Machine-learning estimates, not calculations

Pnma Co2Si(100) on Pm-3m LaMg(100) by ML-estimated r²SCAN+rVV10 => work of interfacial separation 3.8 J/m²
face-centered cubic Pd (111) with a tetragonal SrNb₄O₆ (001) overlayer by ML-estimated r²SCAN+rVV10 => work of interfacial separation 2.07 J/m²
Pnma PdSi(111) on C2/c LuNbO4(010) by ML-estimated r²SCAN+rVV10 (remark: this method failed a lab check: work of separation) => work of interfacial separation 0.82 J/m²
I41/amd MoB(001) on F-43m ScPdSb(100) by ML-estimated r²SCAN+rVV10 (remark: this method failed a lab check: work of separation) => work of interfacial separation 2.18 J/m²
Fd-3m NdMg2(111) on Fm-3m ScB12(111) by ML-estimated r²SCAN+rVV10 => work of interfacial separation 3.9 J/m²
orthorhombic K₂Se₃ (110) with an orthorhombic Nb₂C (201) overlayer by ML-estimated r²SCAN+rVV10 (remark: this method failed a lab check: work of separation) => work of interfacial separation 2.83 J/m²
body-centered cubic Li (100) with a hexagonal AlB₂ (10-11) overlayer by ML-estimated r²SCAN+rVV10 => work of interfacial separation 1.92 J/m²
rhombohedral NaHoS₂ (10-11) with a NaCl-type LiH (100) overlayer by ML-estimated r²SCAN+rVV10 => work of interfacial separation 0.39 J/m²
Cd (0001) coating on WB (110) by ML-estimated r²SCAN+rVV10 (remark: this method has passed no lab check, and failed one on pairs that react) => work of separation (WoS) 1.72 J/m²
orthorhombic Ag₂GeS₃ (110) with a tetragonal AgInSe₂ (101) overlayer by ML-estimated r²SCAN+rVV10 => work of interfacial separation 0.45 J/m²
polar orthorhombic ZrO₂ (210) with a cubic TmMg (110) overlayer by ML-estimated r²SCAN+rVV10 (remark: this method failed a lab check: work of separation) => work of interfacial separation 1.99 J/m²
Cmcm CsCuO(110) on F-43m ZnSe(110) by ML-estimated r²SCAN+rVV10 => work of interfacial separation 0.27 J/m²